Machine-learning estimates (not first-principles results).

With ML-r²SCAN+U shifted to the HSE06 gap, we obtain for LiNi2V3O10 (#11) a refractive index at 589 nm of 2.32.
With ML-r²SCAN+rVV10 shifted to the HSE06 gap, we obtain for Ag2CdSiTe3S (#8) a refractive index at 589 nm of 3.22.
With ML-r²SCAN shifted to the HSE06 gap, we obtain for La3Y5O12 (#1) a refractive index at 589 nm of 1.95.
With ML-r²SCAN+U shifted to the HSE06 gap, we obtain for Mg30FeVO32 (#47) a refractive index at 589 nm of 1.75.
With ML-r²SCAN+rVV10 shifted to the HSE06 gap, we obtain for CuInSb2S5 (Cmc21) a refractive index at 589 nm of 3.79.
With ML-r²SCAN+rVV10 shifted to the HSE06 gap, we obtain for TlPdS2Cl (#11) a refractive index at 589 nm of 3.55.
With ML-r²SCAN+rVV10 shifted to the HSE06 gap, we obtain for CaNpTl2AsS11 (P-1) a refractive index at 589 nm of 2.75.
With an ML model of an independent-particle absorption spectrum (r²SCAN+rVV10, shifted to HSE06's gap), we obtain for CdIn4P4S (#8) a refractive index at 589 nm of 3.23.
With ML-r²SCAN+rVV10 shifted to the HSE06 gap, we obtain for Bi2H11C9BrO (P-1) a refractive index at 589 nm of 2.06.
Calculations on Sb2S3 (#19) with an ML model of an independent-particle absorption spectrum (r²SCAN, shifted to HSE06's gap) yield a refractive index at 589 nm of 3.63.
With ML-r²SCAN shifted to the HSE06 gap, we obtain for Ra(BF4)I (#31) a refractive index at 589 nm of 1.71.
With ML-r²SCAN+rVV10 shifted to the HSE06 gap, we obtain for C2H12N2O7P2 (#2) a refractive index at 589 nm of 1.56.
With ML-r²SCAN+rVV10 shifted to the HSE06 gap, we obtain for C6H4O2N2 (P-1) a refractive index at 589 nm of 2.06.
With ML-r²SCAN shifted to the HSE06 gap, we obtain for BaAgPdF6 (P1) a refractive index at 589 nm of 1.85.
With ML-r²SCAN+rVV10 shifted to the HSE06 gap, we obtain for PtP2O6F2 (P-3) a refractive index at 589 nm of 1.83.
With ML-r²SCAN+U+rVV10 shifted to the HSE06 gap, we obtain for C2H8N2O7Nb2Zn2 (P21) a refractive index at 589 nm of 1.87.
Calculations on KTl2VCl6 (#12) with ML-r²SCAN+U+rVV10 shifted to the HSE06 gap yield a refractive index at 589 nm of 1.89.
Calculations on Na2MnW3O12 (#166) with ML-r²SCAN shifted to the HSE06 gap yield a refractive index at 589 nm of 2.39.
With ML-r²SCAN+rVV10 shifted to the HSE06 gap, we obtain for MoO2(NO3)2 (#14) a refractive index at 589 nm of 1.91.
Calculations on InSeI (P21/c) with ML-r²SCAN shifted to the HSE06 gap with spin–orbit coupling yield a refractive index at 589 nm of 2.65.
Calculations on Pb2TiS4 (#139) with ML-r²SCAN+rVV10 shifted to the HSE06 gap yield a refractive index at 589 nm of 3.95.
With ML-r²SCAN shifted to the HSE06 gap, we obtain for Na2HfGeSe4 (P2/m) a refractive index at 589 nm of 3.58.
Calculations on CsNaMg2As2 (#99) with ML-r²SCAN+rVV10 shifted to the HSE06 gap yield a refractive index at 589 nm of 3.02.
Calculations on Mg2RuO5(OH) (#8) with ML-r²SCAN shifted to the HSE06 gap yield a refractive index at 589 nm of 2.50.